Surrogate-model predictions

baddeleyite-type hafnium oxide, Mn_Hf–H_i center / ML-estimated hybrid DFT (HSE06) (remark: shallow levels aren't counted) / double donor level (+/2+) above Ev: 0.81 eV
alpha-quartz silica (space group P3221, No. 154), F_O–Li_Si center / ML-estimated hybrid DFT (HSE06) (remark: shallow levels aren't counted) / donor level (0/+) above Ev: 1.29 eV
zinc blende silicon carbide, interstitial H atom next to an interstitial vanadium atom / surrogate hybrid DFT (HSE06) (remark: shallow levels aren't counted) / donor level (0/+) above Ev: 1.73 eV
theta-alumina, C_Al–Ga_Al center / ML-estimated hybrid DFT (HSE06) (remark: shallow levels aren't counted) / donor level (0/+) above Ev: 4.62 eV
wurtzite GaN (space group P63mc), S on N's site next to a vacancy of N / ML-estimated hybrid DFT (HSE06) (remark: shallow levels aren't counted) / double donor level (+/2+) above Ev: 2.43 eV